crystal & symmetry & system & method & result \\
\hline
V4I23 & P63/mmc & (11-22) surface & ML-DFT (r2SCAN) & direction-averaged surface stress (tensile positive) 0.06 N/m \\
La9Zn2Cu7Ge10S9 & P-62m & - & ML-DFT (r2SCAN) & absorptive part of the interband relative permittivity at 1 eV 11.3 \\